Estimated by a model fitted to DFT

Compound  Space group  System  Theory  Remark  Result
cubic carbon (C)  Fd-3m, No. 227  H_i–B_C center  ML-estimated DFT-HSE06  shallow levels aren't counted  (−/2−) defect level above the top of the valence band 5.05 eV
zinc-blende GaP  F-43m  vacancy of P next to interstitial vanadium (V, which isn't a vacancy)  ML-predicted DFT-HSE06  shallow levels aren't counted  (2+/+) defect level above the top of the valence band 0.43 eV
zinc-blende ZnSe  F-43m  Mg on Zn's site next to a vacancy of Se  ML-estimated DFT-HSE06  shallow levels aren't counted  (2+/0) defect level above the top of the valence band 1.32 eV
argutite (germania)  -  Zr_Ge–Mn_Ge center  ML-predicted DFT-HSE06  shallow levels aren't counted  (2+/+) defect level above the top of the valence band 0.34 eV
cuprite copper(I) oxide  -  Hf_Cu–Cl_O center  ML-predicted DFT-HSE06  shallow levels aren't counted  (2+/0) defect level above the top of the valence band 0.56 eV
m-zirconium dioxide  -  V_Zr–Al_Zr center  estimated DFT-HSE06  shallow levels aren't counted  (−/3−) defect level above the top of the valence band 2.06 eV
theta-aluminum oxide  -  Cl_i–K_Al center  surrogate DFT-HSE06  shallow levels aren't counted  (−/2−) defect level above the top of the valence band 3.66 eV
zircon-type ZrSiO4  -  Sn_Zr–Ga_Si center  ML-estimated DFT-HSE06  shallow levels aren't counted  (−/3−) defect level above the top of the valence band 5.35 eV
gallium arsenide (GaAs)  -  Nb_Ga–In_Ga center  estimated DFT-HSE06  shallow levels aren't counted  (2+/+) defect level above the top of the valence band 0.4 eV
zinc-blende AlAs  F-43m  Mg on Al's site next to a vacancy of Al  estimated DFT-HSE06  shallow levels aren't counted  (−/2−) defect level above the top of the valence band 1.01 eV
rutile titanium dioxide  P42/mnm, No. 136  S_O–Be_Ti center  ML-predicted DFT-HSE06  shallow levels aren't counted  (4+/2+) defect level above the top of the valence band 1.43 eV
ZnTe  F-43m  C on Te's site next to Sb on Zn's site  ML-predicted DFT-HSE06  shallow levels aren't counted  (−/2−) defect level above the top of the valence band 2.01 eV
CuAu-I ordered In0.5Ga0.5As  -  K_i–P_In center, chemically ordered alloy  surrogate DFT-HSE06  shallow levels aren't counted  (3+/2+) defect level above the top of the valence band 0.09 eV
monoclinic IGZO (InGaZnO4)  P2/m, No. 10  Ti_Zn–Si_Zn center, chemically ordered alloy  ML-predicted DFT-HSE06  shallow levels aren't counted  (4+/2+) defect level above the top of the valence band 2.89 eV
quartz (silica)  P3221, No. 154  C_i–N_O center  ML-predicted DFT-HSE06  shallow levels aren't counted  acceptor ionization energy (0/−) 5.53 eV
2H-tungsten diselenide  -  Zn_W–Ba_W center  surrogate DFT-HSE06  shallow levels aren't counted  (−/2−) defect level above the top of the valence band 0.84 eV
cubic indium(III) oxide  -  C_i–Ca_In center  ML-DFT-HSE06  shallow levels aren't counted  (3+/+) defect level above the top of the valence band 2.36 eV
4H-silicon carbide  -  Zn_Si–Ge_Si center  ML-estimated DFT-HSE06  shallow levels aren't counted  acceptor ionization energy (0/−) 0.43 eV
aluminum nitride (AlN)  -  W_Al–C_N center  ML-DFT-HSE06  shallow levels aren't counted  (−/2−) defect level above the top of the valence band 5.58 eV
bixbyite scandia  -  V_Sc–P_O center  ML-DFT-HSE06  shallow levels aren't counted  (4+/2+) defect level above the top of the valence band 2.36 eV
indium phosphide (InP)  -  Si_P–Sc_In center  estimated DFT-HSE06  shallow levels aren't counted  acceptor ionization energy (0/−) 0.14 eV
β-Ga2O3  C2/m  Ag on Ga's site next to La on Ga's site  ML-DFT-HSE06  shallow levels aren't counted  acceptor ionization energy (0/−) 1.6 eV
gallium nitride (GaN)  -  Fe_i–F_N center  surrogate DFT-HSE06  shallow levels aren't counted  (+/0) defect level above the top of the valence band 2.56 eV
monoclinic hafnia  -  Cr_i–S_O center  ML-estimated DFT-HSE06  shallow levels aren't counted  (7+/5+) defect level above the top of the valence band 0.89 eV